Estimates from a network trained on simulations for possibly hypothetical materials.

We ran ML-r2SCAN+rVV10 on the (10-11) surface of NiNb4Y8 in P6_3/mmc and found that its surface energy per unit area is 1.42 J/m².

When Cu6GeMoS8 in F-43m is calculated with ML-r2SCAN meta-GGA, the rigidity modulus is 29.8 GPa.

We ran ML-r2SCAN meta-GGA on Cu2SiBS4 in R-3c and found that its electronic contribution to the dielectric constant from r2SCAN is 6.86.

When CoAs3O9 in C2/c is calculated with ML-r2SCAN meta-GGA, the E_f is -1.20 eV per atom.

We ran ML-r2SCAN+rVV10 on a SrF2(111) (Fm-3m)/KNdS2(10-14) (R-3m) junction (remark: this method failed a lab check) and found that its ideal work of separation is 0.56 J/m².

When Ni5Al6O14 in Pmma is calculated with ML-r2SCAN meta-GGA, the r2SCAN-BTE orientationally averaged lattice thermal conductivity at 300 K in the isotopically pure limit is 19.0 W m⁻¹ K⁻¹.

We ran ML-HSE06 hybrid DFT on Rb3Ac2UTe6 in C2/m and found that its electronic dielectric constant is 5.20.

We ran ML-r2SCAN meta-GGA on amorphous SiO2/HfO2 with a dipole layer of P oxide (remark: a learned potential made the glass; this method failed a lab check; the HfO2 is largely crystalline) and found that its threshold voltage shift is -0.478 V.

We ran ML-r2SCAN+rVV10 on amorphous Si83Mg17 oxide (remark: a learned potential made the glass) and found that its ΔE_form is -2.96 eV per atom.

We ran ML-r2SCAN+rVV10 on a neutral tellurium vacancy in vanadium(IV) telluride in R3m (Te-rich) and found that its formation energy is 2.14 eV.

When La7Rh3 in P6_3mc is calculated with ML-r2SCAN meta-GGA, the estimated bandgap energy is 0.00 eV.

When the junction between BaTiO3 and PbTiO3 on NdGaO3(001) is calculated with an ML model of a dielectric-dependent hybrid + spin-orbit coupling (remark: this method failed a lab check), the valence-band offset (BaTiO3 minus PbTiO3) is -0.96 eV.

We ran ML-r2SCAN meta-GGA on SrLa3In4 in P4/mmm and found that its bulk modulus B_0 is 44.5 GPa.

When Ba16HfGe16Si15 in R3 is calculated with ML-HSE06 hybrid DFT, the estimated bandgap energy is 0.67 eV.

When MnRuSb2 in P2_1/m is calculated with ML-r2SCAN meta-GGA, the rigidity modulus is 52 GPa.

We ran ML-r2SCAN+rVV10 on Amm2 La4O4Se3(100) on I4/mmm Ca4Sb2O(001) (remark: this method failed a lab check) and found that its ideal work of separation is 0.78 J/m².

We ran an ML model of the study of adsorption in HSE06 (starting from r2SCAN's structures) on the (100) surface of Cu2IrSn in Pmn21 and found that its ΔE_S* (HSE06) is -1.37 eV.

We ran ML-r2SCAN meta-GGA on tin zirconium silicon oxide glass (Zr/(Sn+Zr+Si) = 0.16, Si/(Sn+Zr+Si) = 0.08) (remark: a learned potential made the glass) and found that its static dielectric constant is 14.8.

When Bi-B-Ba-Al-O-N glass (cation ratio Bi:B:Ba:Al = 45:19:20:16, N/(N+O) = 0.68) is calculated with ML-r2SCAN+rVV10 (remark: a learned potential made the glass), the ΔE_form is -1.23 eV per atom.

When FeGeON in Pmc2_1 is calculated with ML-r2SCAN meta-GGA, the low-frequency dielectric constant is 12.5.

When amorphous Ge27P45Te28 is calculated with ML-r2SCAN+rVV10 (remark: a learned potential made the glass), the ΔE_form is 0.11 eV per atom.

We ran ML-r2SCAN+rVV10 on As–Se–S glass (30 at.% As, 66 at.% Se and 4 at.% S) (remark: a learned potential made the glass) and found that its E is 13.8 GPa.

We ran ML-r2SCAN+rVV10 on Hf-Al-O-N glass (cation ratio Hf:Al = 50:50, N/(N+O) = 0.26) (remark: a learned potential made the glass) and found that its mass density is 7.02 g cm⁻³.

When a neutral silicon vacancy in V8Fe9Co3Si4 in I4_1/amd (Si-rich) is calculated with ML-r2SCAN meta-GGA, the formation energy is 3.49 eV.

We ran ML-r2SCAN meta-GGA on Ni2Pd6Te in I4_1 and found that its rigidity modulus is 40.3 GPa.

When Hf2ZrMoN6 in Ia-3 is calculated with ML-r2SCAN meta-GGA, the r2SCAN-BTE orientationally averaged lattice thermal conductivity at 300 K in the isotopically pure limit is 5.7 W m⁻¹ K⁻¹.

We ran ML-r2SCAN meta-GGA on Ti5CP2 in I4/mcm and found that its estimated bandgap energy is 0.00 eV.

When the (210) surface of Pd4SiAs in Pnma is calculated with ML-r2SCAN meta-GGA, the workfunction is 4.89 eV.

When the (001) surface of Cs3Co2NbN4 in P-1 is calculated with ML-r2SCAN+rVV10, the ionisation energy is 1.31 eV.

We ran ML-r2SCAN+rVV10 on Ge/Te site exchange in ordered GeTe0.75S0.25 in R3m (charge: 0) and found that its formation energy of a close antisite pair is 1.12 eV.

When the (001) surface of La6RhPd5 in Immm is calculated with ML-r2SCAN meta-GGA, the surface energy per unit area is 0.83 J/m².

We ran ML-r2SCAN meta-GGA on Mg3PN in P2_1/m and found that its effective mass (holes) is 0.71 m0.